formula & space group & system & functional & remark & result \\
\hline
a-Te$_{6}$Se$_{94}$ (at.%) & - & - & ML-r²SCAN+rVV10 & a learned potential made the glass & Young's modulus (Y) 11.9 GPa \\
C$_{16}$H$_{30}$Al$_{2}$N$_{2}$O$_{2}$ & P-1 & - & ML-r2SCAN & - & high-frequency dielectric constant ε$_{∞}$ 2.58 \\
K$_{2}$ZnHCl$_{5}$ & Cmc2$_{1}$ & - & ML-r²SCAN+rVV10 & - & formation energy per atom -1.66 eV atom⁻¹ \\
Li2TeO4 & C2 & - & ML-r2SCAN & - & static dielectric constant ε$_{0}$ 9.0 \\
TiIrZn2 & P21/m & (10-1) surface & ML-RPBE & - & E$_{ad}$ of O using RPBE -1.14 eV \\
ScMg & R32 & - & ML-r2SCAN & - & rigidity modulus 25.9 GPa \\
KAlGe2F8 & P-1 & - & ML-HSE06 & - & predicted band gap 5.74 eV \\
monolayer WSSe (Se side down) on RuAl(110) & - & - & ML-r²SCAN+rVV10 & - & energy per unit area to separate the interface into unrelaxed slabs 1.12 J/m² \\
a-As$_{33}$S$_{67}$ (at.%) & - & - & an ML model of a learned potential & - & density ρ 2.79 g/cm³ \\
Nd2(C4H4O4)2(C2O4)·2H2O & P-1 & - & ML-r²SCAN+rVV10 & - & bulk elastic modulus 36.0 GPa \\
PtPdP & P4/nmm & (100) surface & ML-r2SCAN & - & work function φ 5.08 eV \\
hexagonal Ta$_{4}$AlC$_{3}$(0001)/cubic K$_{2}$O(110) junction, coincidence cell 3 & - & - & ML-r²SCAN+rVV10 & this method failed a lab check & ideal work of separation (W$_{sep}$) 1.66 J/m² \\